ML-HSE predicts that Ba on As's site in Rb4CuAgAs2 (C2/m) (remark: further charges may be stable) has a (1+/0) thermodynamic transition level above the valence band edge of 1.20 eV.
ML-HSE predicts that a (102)-oriented Cd1 Mg3 Te4 surface (I-42m, #121) (from the bulk band edges) has an ionization potential of 6.25 eV.
ML-HSE predicts that N3 Nb2 O1 S1 Sc1 (P2_1, #4) has a high-frequency dielectric constant of 8.8.
ML-r2SCAN+rVV10 gives As2 Br15 Mn3 P4 (I4mm, #107) a hole eff. mass of 4.7 m₀.
ML-RPBE predicts that a (13-1)-oriented Cd1 Mg2 Te3 surface (C2, #5) has a RPBE adsorption energy of O of 0.97 eV.
ML-r2SCAN+rVV10 gives the Cu3Au (111)–TiSi2 (001) (C49 structure) interface (remark: this method failed a lab check) a work of separation of 2.85 J/m².
ML-r2SCAN with HSE06 band edges gives a Zr3Au/3C-SiC (001) stack (remark: this method failed a lab check) an electron barrier height of 0.30 eV.
ML-r²SCAN predicts that Y6MnAl2 (P-62m) has a Drude plasma energy ħΩ_p of 2.03 eV.
ML-r2SCAN+rVV10 with HSE06 band edges predicts that the Os (0001)–TiO2 (101) (anatase structure) interface has an electron barrier height of 0.32 eV.
ML-r²SCAN gives Zn3In2Sb40Pd15 (P-3m1) an electrical resistivity at 300 K of 57 micro-ohm cm.
ML-r²SCAN predicts that HfMn on amorphous Al2O3 with 2 O/nm² between them (remark: a learned potential made the glass) has an unrelaxed Wad of 3.22 J/m².
ML-r2SCAN+rVV10 with HSE06 band edges gives a Cu (111) contact to GeS monolayer (remark: this method failed a lab check) an electron barrier height of 0.99 eV.
ML-r2SCAN+rVV10 predicts that H4 O1 Zn3 (P-3m1, #164) (temperature: 300) has a mean κ_lat at room temperature with no phonon–isotope scattering (r2SCAN phonon BTE) of 7.4 W/(m K).
ML-r2SCAN with HSE06 band edges predicts that a VP/ZnO (000-1) stack (remark: this method failed a lab check) has an electron barrier height of -0.15 eV.
ML-r²SCAN gives Ba4 Mg1 P2 Sb2 Zn1 (P1, #1) a r2SCAN high-frequency relative permittivity of 8.8.
ML-r²SCAN predicts that Mo1 N3 Ti4 (P6_3/mmc, #194) (remark: without LO-TO splitting) has a highest optical phonon frequency at Γ of 601 cm-1.
ML-r2SCAN with HSE06 band edges gives a Sr5Ge3/InP (001) stack (remark: this method failed a lab check) an electron barrier height of 0.22 eV.
ML-r2SCAN+D4 gives CsBiBr4 (C2/m) a G-modulus of 5.1 GPa.
ML-r²SCAN gives Cd13 Li3 Pd2 (P-6m2, #187) a heat of formation of -0.21 eV/atom.
ML-r²SCAN predicts that Fe3 Ir3 Zn1 Zr2 (R32, #155) (remark: without LO-TO splitting) has a highest optical phonon frequency at Γ of 277 cm-1.
ML-r²SCAN gives Ag1 O8 P2 Sr2 (P2_1/c, #14) a heat of formation of -2.56 eV/atom.
ML-r2SCAN+rVV10 with HSE06 band edges predicts that Cmcm NbB(001) on C2/m Gd3BiO3(100) (remark: this method failed a lab check; 4f levels left out) has an electron barrier height of 0.86 eV.
ML-r²SCAN predicts that a (110)-oriented Ag1 Pd1 Zr1 surface (I4mm, #107) has a work function Φ of 4.25 eV.
ML-r²SCAN predicts that Sb3 Te6 Tl2 (C2/m, #12) has a heat of formation of -0.18 eV/atom.